These calculated values have been blurred a little, so none is exact

approximate HSE06 predicts that the H interstitial as a nearest neighbour of an interstitial H atom in CaF2 (Fm-3m) has a neutral-state association energy of 4.11 eV. approximate HSE06 gives a vacant Ga site beside Ge substituting for Ga in monoclinic Ga2O3 (remark: v_Ga can rearrange into a lower defect) a charge-neutral pair binding energy of 3.82 eV. approximate HSE06 gives the nearest-neighbour configuration of a vacancy left by a missing Al atom and Ca on the Al sublattice in wurtzite AlN (remark: Ca_Al–v_Al(+1) can rearrange into a lower defect; the host may rearrange around Ca_Al–v_Al(+1); Ca_Al–v_Al can rearrange into a lower defect; v_Al can rearrange into a lower defect) a charge-conserving binding energy for Ca_Al(0) + v_Al(+1) → Ca_Al–v_Al(+1) of 1.91 eV. approximate HSE06 predicts that the nearest-neighbour configuration of one Ga atom in place of a host Zr atom and the La_Zr substitutional defect in monoclinic ZrO2 (remark: the host may rearrange around Ga_Zr–La_Zr(0)) has a neutral-state association energy of 1.49 eV. approximate HSE06 predicts that substitutional Zn on the In site adjacent to the In monovacancy in zinc-blende InP (F-43m) (remark: Zn_In–v_In(0) can rearrange into a lower defect; the host may rearrange around Zn_In–v_In(0); Zn_In–v_In can rearrange into a lower defect; v_In(0) can rearrange into a lower defect; the host may rearrange around v_In(0); v_In can rearrange into a lower defect) has a binding energy, neutral complex from neutral partners of 2.42 eV. approximate HSE06 predicts that a nearest-neighbor pair of an indium atom occupying a silicon site and indium at a silicon site in diamond cubic Si has an equilibrium binding energy at mid-gap of 0.28 eV. approximate HSE06 predicts that W substituting for Mo paired with an extra, interstitial H atom in 2H-MoS2 (P63/mmc) has a defect-pair binding energy for W_Mo(0) + H_i(-1) → W_Mo–H_i(-1) of -0.05 eV. approximate HSE06 predicts that Ti on Hf's site next to Y on Hf's site in Hf0.5Zr0.5O2 in hafnia's polar orthorhombic form, with Hf and Zr in alternate (001) planes has a binding energy for Ti_Hf(0) + Y_Hf(-1) → Ti_Hf–Y_Hf(-1) of 0.55 eV. approximate HSE06 predicts that a complex of the Cl_O substitutional defect and F on the O sublattice at nearest-neighbour separation in α-Al2O3 (remark: a lower state of Cl_O–F_O(+3) may be missing) has a binding energy (attraction positive) for Cl_O(+1) + F_O(+1) + h⁺ → Cl_O–F_O(+3) of 0.32 eV. approximate HSE06 predicts that Sc at a site normally held by Ga directly beside one Al atom in place of a host Ga atom in wurtzite GaN (P63mc) has a binding energy (positive if they attract) (between neutral defects) of 0.12 eV. approximate HSE06 gives interstitial hydrogen beside nitrogen substituting for oxygen in wurtzite ZnO (P63mc) a binding energy for E_F pinned at mid-gap of 1.18 eV. approximate HSE06 predicts that Ca replacing a Hf atom beside Ba in place of one Hf atom in monoclinic HfO2 has a binding energy of the -4 complex of -0.75 eV.